Approximate values: calculated results with some random noise added.

The average segregation energy per defect obtained with approximate r²SCAN for the Σ5(210) symmetric tilt grain boundary in Rh with Cl on the large-volume substitutional site is -2.09 eV.
If approximate r2SCAN (VASP, on a learned potential's structure, cutoff ev: 450, mesh ang: 32) is used for a Σ3(112) Cu grain boundary co-doped with S at interstitial position 1 and O on the small-volume Cu site, the resulting average segregation energy per defect is -0.44 eV.
The approximate LDA (VASP, on a learned potential's structure, mesh ang: 32) prediction for the average segregation energy per defect of the Cu Σ17(410) GB with interstitial C at site 2 and substitutional C at the large-volume site is -1.22 eV.
Here the average segregation energy per defect for the Mo Σ5(310) GB with interstitial C (site 1) and substitutional C (compressed site) is given by approximate r²SCAN as about -1.3 eV.
We report the approximate r2SCAN (VASP, on a learned potential's structure, grain ang: 14, mesh ang: 32, relaxed ang: 10) average segregation energy per defect for the Ru(11-22) GB with C_i at site 2 and C_i at site 3 as about -0.88 eV.
The approximate r2SCAN (VASP, on a learned potential's structure, cutoff ev: 450, mesh ang: 32, semicore: True) average segregation energy per defect for the Mo Σ5(310) GB with two S interstitials (sites 1 and 3) is about -2.3 eV.
We report the approximate r2SCAN (VASP, on a learned potential's structure, cutoff ev: 450, mesh ang: 32) average segregation energy per defect for a Σ5(210) grain boundary in Ir with P in hole 1 and B in hole 2, in a 2-fold cell as about -1.6 eV.
In the case of the Mo Σ5(310) GB with two S interstitials (sites 1 and 2), the average segregation energy per defect from approximate r²SCAN is -2.4 eV.
The average segregation energy per defect obtained with approximate r2SCAN (Ansatz, on a learned potential's structure, mesh ang: 32) for the Mo Σ5(310) GB with two S interstitials (sites 1 and 3) is -2.41 eV.
For a Σ3 (110) twist grain boundary in Cu (second configuration) with S at interstitial site 3 and a vacancy at the tight site, the approximate r2SCAN (VASP, on a learned potential's structure, cutoff ev: 450, mesh ang: 32) average segregation energy per defect is -0.9 eV.
